Estimates for ideal, clean interfaces

{"formula": "hexagonal Ni₃N(11-21)/cubic Au(111)", "xc": "ML-predicted r2SCAN+rVV10", "work of separation W_sep [J/m2]": 2.9}
{"formula": "hexagonal Ru(10-11)/tetragonal NbIr(101)", "xc": "ML-predicted r2SCAN+rVV10", "work of separation W_sep [J/m2]": 5.7}
{"formula": "cubic VRh₃(110)/monoclinic Cu₂GeSe₃(010)", "xc": "ML-predicted r2SCAN+rVV10", "remark": "this method failed a lab check: work of separation", "work of separation W_sep [J/m2]": 3.3}
{"formula": "tetragonal AgInTe₂(110)/cubic DyNiSb(110)", "xc": "ML-predicted r2SCAN+rVV10", "work of separation W_sep [J/m2]": 1.4}
{"formula": "cubic Ni₃Si(110)/hexagonal MoSe₂(0001)", "xc": "ML-predicted r2SCAN+rVV10", "remark": "this method failed a lab check: work of separation", "work of separation W_sep [J/m2]": 1.7}
{"formula": "P63/mmc LaSeF(0001) on P-62m CaAgAs(0001)", "xc": "ML-predicted r2SCAN+rVV10", "work of separation W_sep [J/m2]": 1.1}
{"formula": "P63/mmc Be(10-10) on P4mm PbTiO3(100)", "xc": "ML-predicted r2SCAN+rVV10", "remark": "this method failed a lab check: work of separation", "work of separation W_sep [J/m2]": 1.9}
{"formula": "Au(001) on Si3N4(0001) (α-silicon nitride structure)", "xc": "ML-predicted r2SCAN+rVV10", "remark": "this method failed its lab check", "work of separation W_sep [J/m2]": 1}